Values estimated by a neural network for known or invented materials (not simulated directly):

Al0.0625Ga0.9375As0.4375Sb0.5625/In0.6875Ga0.3125P0.5625Sb0.4375 heterojunction (substrate: InP(110)) / ML-HSE06 + SOC (remark: this method failed a lab check) / Ev(Al0.0625Ga0.9375As0.4375Sb0.5625) - Ev(In0.6875Ga0.3125P0.5625Sb0.4375) 0.07 eV
cubic HoB3 (No. 221) / ML-DFT-r2SCAN / intrinsic resistivity at 300 K 12.0 uOhm cm
trigonal NiTe2(0001)/tetragonal Cu2WS4(001) Schottky contact / ML-r2SCAN+rVV10 with HSE06 band edges (remark: this method failed a lab check) / Schottky barrier height for electrons 0.68 eV
two-layer ZrTeS4 / ML-r2SCAN+rVV10 (remark: this method failed a lab check) / W_sep 0.254 J/m2